{"formula": "Tb₄Zr₈Sb₁₀P₃", "sg": "Pmm2, no. 25", "xc": "ML-r2SCAN", "formation energy from the elements [eV atom⁻¹]": -1.12}
{"formula": "Pb₀.₅Ca₀.₅HfO₃–YInO₃ heterointerface on Ba₀.₅Sr₀.₅Hf₀.₇₅Ti₀.₂₅O₃(001)", "xc": "an ML model of a dielectric-dependent hybrid + spin-orbit coupling", "remark": "this method failed a lab check", "hole barrier from Ca₀.₅Pb₀.₅HfO₃ into YInO₃ [eV]": 0.84}
{"formula": "trigonal MgCl₂ (0001) on top of tetragonal CuInTe₂ (110)", "xc": "ML-r2SCAN+rVV10 with HSE06 band edges", "hole barrier from MgCl₂ into CuInTe₂ [eV]": -3.98}
{"formula": "LiBaSbS₃", "sg": "Pbam, no. 55", "case": "at 300 K", "xc": "ML-r2SCAN+rVV10", "κ_L (isotopically pure) [W/mK]": 1.33}
{"formula": "InTaO4", "sg": "P2/c", "case": "neutral Ta vacancy, Ta-rich", "xc": "ML-r2SCAN", "formation enthalpy [eV]": 16.10}
{"formula": "Zn₂SnAs₂Se(100) surface", "sg": "I-4m2, no. 119", "xc": "ML-r2SCAN", "IP [eV]": 5.25}
{"formula": "Sc6AlBi3Te15", "sg": "P-1", "xc": "ML-r2SCAN", "remark": "without LO-TO splitting", "highest phonon wavenumber at q = 0 (without LO–TO splitting) [cm-1]": 301}
{"formula": "NbPtAuIn", "sg": "P4mm, no. 99", "xc": "ML-r2SCAN", "compression modulus [GPa]": 163}